ML-r²SCAN predicts that Fe<sub>13</sub>Al<sub>11</sub>O<sub>24</sub>Se<sub>12</sub>(611) in Amm2 has a surface energy per unit area of 0.9 J m-2.
ML-r²SCAN predicts that amorphous Te75Mg25 oxide (remark: a learned potential made the glass) has a formation energy of -1.7 eV per atom.
ML-r²SCAN with HSE06's shift gives a-In<sub>47</sub>Si<sub>14</sub>Te<sub>39</sub> (at.%) (remark: a learned potential made the glass; this method failed a lab check) an estimated Tauc bandgap E<sub>g</sub> of 0.4 eV.
ML-r²SCAN+rVV10 predicts that R-3m Bi(0001) on Ia-3 In2O3(110) (remark: this method failed a lab check) has a work of separation of 0.8 J m-2.